Properties predicted by machine learning for materials that may not exist (not calculations)

formula, symmetry, method, stiffness coefficient c44 [GPa]
CaZrTeO6, #163, ML-r²SCAN, 44.9
Y6AsN2S3, #12, ML-r²SCAN, 91.4
Sc6SO12, #148, ML-r²SCAN, 83.4
Ba2Ni(BO3)2, #12, ML-r2SCAN+U, 14.5